Surrogate-model predictions

monoclinic HfO2 [P2_1/c], Hf(O)-Lu(Hf)
functional: estimated HSE06 hybrid DFT
binding energy E_b ((Hf(O)–Lu(Hf))[5+] from Hf(O)[6+] + Lu(Hf)[-], energy cost of separating the pair): 1.75 eV

HfZrO4 [Pc], Ge(Zr)-La(Zr), atomically ordered alloy
functional: ML-HSE06 hybrid DFT
binding energy E_b (neutral defects, energy cost of separating the pair): 0.67 eV

zinc-blende BAs, Cd(B)-O(i)
functional: surrogate HSE06 hybrid DFT
remark: shallow levels aren't counted
transition level ε(0/-) measured from the VBM: 0.63 eV

MgO [Fm-3m], La(Mg)-N(O)
functional: ML-HSE06 hybrid DFT
binding energy E_b (E_F at the CBM, energy cost of separating the pair): 0.66 eV

corundum (Al2O3), S(O)-C(i)
functional: surrogate HSE06 hybrid DFT
binding energy E_b (E_F at the VBM, energy cost of separating the pair): -2.75 eV

C [Fd-3m], Al on C's site next to In on C's site
functional: estimated HSE06 hybrid DFT
binding energy E_b ((Al(C)–In(C))[2+] from Al(C)[+] + In(C)[+], energy cost of separating the pair): 4.56 eV

cubic Y2O3 [Ia-3], Zr(Y)-Fe(i)
functional: estimated HSE06 hybrid DFT
binding energy E_b (E_F at the CBM, energy cost of separating the pair): 0.37 eV

baddeleyite (ZrO2), In(Zr)-W(Zr)
functional: ML-estimated HSE06 hybrid DFT
binding energy E_b ((In(Zr)–W(Zr))[+] from In(Zr)[-] + W(Zr)[2+], energy cost of separating the pair): 0.6 eV

alpha-GaN, Cl(N)-Sn(Ga)
functional: estimated HSE06 hybrid DFT
binding energy E_b (neutral defects, energy cost of separating the pair): 0.42 eV

diamond-cubic Ge [Fd-3m], Lu on Ge's site next to Sb on Ge's site
functional: ML-predicted HSE06 hybrid DFT
binding energy E_b (E_F at midgap, energy cost of separating the pair): 0.51 eV

rutile TiO2 [P4_2/mnm], O(Ti)-Sb(Ti)
functional: estimated HSE06 hybrid DFT
binding energy E_b ((O(Ti)–Sb(Ti))[2+] from O(Ti)[+] + Sb(Ti)[+], energy cost of separating the pair): 0.17 eV

cuprite Cu2O, H(i)-Mn(i)
functional: ML-predicted HSE06 hybrid DFT
remark: shallow levels aren't counted
transition level ε(+/0) measured from the VBM: 1.47 eV

rhombohedral LaAlO3, Zr diffusing interstitially, q = +4
functional: ML-predicted HSE06 hybrid DFT
migration barrier: 2.73 eV

tetragonal SrTiO3 [I4/mcm], Be(Sr)-Sr(Ti)
functional: surrogate HSE06 hybrid DFT
binding energy E_b ((Be(Sr)–Sr(Ti))[2+] from Be(Sr)[0] + Sr(Ti)[2+], energy cost of separating the pair): 1.22 eV

diamond cubic Si, Cr(i)-N(i)
functional: surrogate HSE06 hybrid DFT
binding energy E_b (neutral defects, energy cost of separating the pair): 2.17 eV

bixbyite In2O3, Sr(In)-F(i)
functional: ML-HSE06 hybrid DFT
remark: shallow levels aren't counted
transition level ε(+/0) measured from the VBM: 0.42 eV

zinc-blende CdTe, vacancy-mediated N diffusion on the Te sublattice, q = +1
functional: ML-predicted r2SCAN meta-GGA
migration barrier: 1.48 eV

h-BN, Al(B)-F(N)
functional: ML-predicted HSE06 hybrid DFT
remark: shallow levels aren't counted
transition level ε(0/-) measured down from the CBM: 1.03 eV

zinc-blende GaAs [F-43m], F(As)-In(Ga)
functional: ML-HSE06 hybrid DFT
binding energy E_b ((F(As)–In(Ga))[2+] from F(As)[2+] + In(Ga)[0], energy cost of separating the pair): 0.32 eV

4H-SiC, Cl(C)-Cr(Si)
functional: estimated HSE06 hybrid DFT
binding energy E_b (E_F at the CBM, energy cost of separating the pair): 1.32 eV

ordered zinc-blende InGaAs2, Cr diffusing interstitially, q = 0
functional: estimated r2SCAN meta-GGA
migration barrier: 0.37 eV

beta-Ga2O3, Si(Ga)-Si(Ga)
functional: ML-predicted HSE06 hybrid DFT
binding energy E_b (E_F at midgap, energy cost of separating the pair): -0.3 eV

alpha-quartz SiO2 [P3221], Ca on Si's site next to interstitial H
functional: ML-predicted HSE06 hybrid DFT
remark: shallow levels aren't counted
transition level ε(-/3-) measured down from the CBM: 0.25 eV

rutile GeO2, vacancy-mediated S diffusion on the O sublattice, q = +2
functional: ML-predicted r2SCAN meta-GGA
migration barrier: 2.58 eV